Estimated by a model fitted to DFT

A carbon-for-oxygen substitution complexed with manganese at an interstitial site (C_O–Mn_i) in monoclinic Ga2O3 was studied in ML-DFT-HSE06 (remark: shallow levels aren't counted), where its trap depth Ec − Et (+5/+3) equals 2.62 eV.

A chlorine-for-oxygen substitution complexed with a sulfur-for-oxygen substitution (ClO–SO) in bixbyite Y2O3 was studied in estimated DFT-HSE06 (remark: shallow levels aren't counted), where its trap depth Ec − Et (+3/+1) equals 4.05 eV.

Within ML-estimated DFT-HSE06, a copper-for-aluminum substitution complexed with a silicon-for-arsenic substitution (CuAl–SiAs) in AlAs (remark: shallow levels aren't counted) is found to have a trap depth Ec − Et (0/−1) of 2.07 eV.

A lithium-for-silicon substitution complexed with a phosphorus-for-silicon substitution (LiSi–PSi) in β-Si3N4 was studied in ML-DFT-HSE06 (remark: shallow levels aren't counted), where its trap depth Ec − Et (−2/−4) equals 0.37 eV.

A gallium-for-silicon substitution complexed with vanadium at an interstitial site in 4H-SiC was studied in ML-DFT-HSE06 (remark: shallow levels aren't counted), where its trap depth Ec − Et (+2/+1) equals 2.08 eV.

Within surrogate DFT-HSE06, Zr on Ga's site next to a vacancy of Ga in zinc-blende GaAs (F-43m) (remark: shallow levels aren't counted) is found to have a trap depth Ec − Et (−1/−2) of 0.9 eV.

A copper-for-indium substitution complexed with a silicon-for-phosphorus substitution (CuIn–SiP) in InP was studied in ML-predicted DFT-HSE06 (remark: shallow levels aren't counted), where its trap depth Ec − Et (+2/0) equals 1.22 eV.

An iron-for-hafnium substitution complexed with a magnesium-for-hafnium substitution (FeHf–MgHf) in ferroelectric orthorhombic HfO2 was studied in ML-DFT-HSE06 (remark: shallow levels aren't counted), where its trap depth Ec − Et (−1/−2) equals 4.61 eV.

Silver at a substitutional site complexed with nickel at an interstitial site (Ag_Si–Ni_i) in Si was studied in ML-DFT-HSE06 (remark: shallow levels aren't counted), where its trap depth Ec − Et (+1/0) equals 0.94 eV.

Within estimated DFT-HSE06, Hf on Ga's site next to interstitial Co in wurtzite GaN (P63mc) (remark: shallow levels aren't counted) is found to have a trap depth Ec − Et (+1/0) of 0.1 eV.

A strontium-for-silicon substitution complexed with nitrogen at an interstitial site (Sr_Si–N_i) in zinc-blende Si0.5Ge0.5 (alloy with ordered site occupancy) was studied in ML-DFT-HSE06 (remark: shallow levels aren't counted), where its trap depth Ec − Et (+1/0) equals 0.95 eV.

Copper at an interstitial site complexed with iron at an interstitial site (Cu_i–Fe_i) in rutile SnO2 was studied in ML-DFT-HSE06 (remark: shallow levels aren't counted), where its trap depth Ec − Et (+3/+2) equals 1.33 eV.

Within ML-predicted DFT-HSE06, arsenic at a substitutional site complexed with chlorine at an interstitial site (As_Ge–Cl_i) in Ge (remark: shallow levels aren't counted) is found to have a trap depth Ec − Et (+2/+1) of 0.47 eV.

Within ML-predicted DFT-HSE06, Si on Zr's site next to interstitial Mn in monoclinic ZrO2 (P21/c) (remark: shallow levels aren't counted) is found to have a trap depth Ec − Et (0/−1) of 0.79 eV.

Within ML-DFT-HSE06, a fluorine-for-oxygen substitution complexed with an antimony-for-zinc substitution (FO–SbZn) in ZnO (remark: shallow levels aren't counted) is found to have a trap depth Ec − Et (+4/+2) of 1.6 eV.

A beryllium-for-silicon substitution complexed with an oxygen-site vacancy (BeSi–VO) in α-quartz SiO2 (P3221) was studied in surrogate DFT-HSE06 (remark: shallow levels aren't counted), where its trap depth Ec − Et (+2/+1) equals 7.39 eV.

A fluorine-for-oxygen substitution complexed with nitrogen at an interstitial site (F_O–N_i) in rutile (TiO2) was studied in surrogate DFT-HSE06 (remark: shallow levels aren't counted), where its trap depth Ec − Et (+3/+2) equals 1.93 eV.

Within ML-predicted DFT-HSE06, Te on O's site next to W on Hf's site in HfZrO4 (Pc) (an ordered alloy) (remark: shallow levels aren't counted) is found to have a trap depth Ec − Et (−3/−4) of 0.34 eV.

A chlorine-for-nitrogen substitution complexed with a chlorine-for-nitrogen substitution (ClN–ClN) in AlN was studied in estimated DFT-HSE06 (remark: shallow levels aren't counted), where its trap depth Ec − Et (+4/+2) equals 1.85 eV.

Within ML-estimated DFT-HSE06, a hafnium-for-boron substitution complexed with a nitrogen-for-arsenic substitution (HfB–NAs) in cubic BAs (F-43m) (remark: shallow levels aren't counted) is found to have a trap depth Ec − Et (0/−1) of 0.15 eV.

Within ML-DFT-HSE06, a zinc-for-silicon substitution complexed with a nitrogen-site vacancy (ZnSi–VN) in Si2N2O (Cmc21) (remark: shallow levels aren't counted) is found to have a trap depth Ec − Et (0/−1) of 5.23 eV.

A niobium-for-indium substitution complexed with hydrogen at an interstitial site (Nb_In–H_i) in bixbyite In2O3 was studied in estimated DFT-HSE06 (remark: shallow levels aren't counted), where its trap depth Ec − Et (+3/+1) equals 0.03 eV.

Within ML-estimated DFT-HSE06, a manganese-for-boron substitution complexed with a rhenium-for-boron substitution (MnB–ReB) in hexagonal BN (remark: shallow levels aren't counted) is found to have a trap depth Ec − Et (0/−1) of 1.44 eV.

Within estimated DFT-HSE06, nitrogen at a substitutional site complexed with fluorine at an interstitial site (N_C–F_i) in diamond (C) (remark: shallow levels aren't counted) is found to have a trap depth Ec − Et (−1/−2) of 0.09 eV.

A calcium-for-aluminum substitution complexed with a hafnium-for-aluminum substitution (CaAl–HfAl) in sapphire (Al2O3) was studied in ML-predicted DFT-HSE06 (remark: shallow levels aren't counted), where its trap depth Ec − Et (+1/0) equals 7.44 eV.

A carbon-for-oxygen substitution complexed with the scandium self-interstitial (C_O–Sc_i) in cubic Sc2O3 (Ia-3) was studied in ML-estimated DFT-HSE06 (remark: shallow levels aren't counted), where its trap depth Ec − Et (+3/+1) equals 3.36 eV.

Within estimated DFT-HSE06, a gallium-for-germanium substitution complexed with a tungsten-for-germanium substitution (GaGe–WGe) in rutile GeO2 (P42/mnm) (remark: shallow levels aren't counted) is found to have a trap depth Ec − Et (+1/0) of 0.69 eV.

Sodium at an interstitial site complexed with nickel at an interstitial site (Na_i–Ni_i) in rhombohedral AlLaO3 was studied in surrogate DFT-HSE06 (remark: shallow levels aren't counted), where its trap depth Ec − Et (+5/+4) equals 4.9 eV.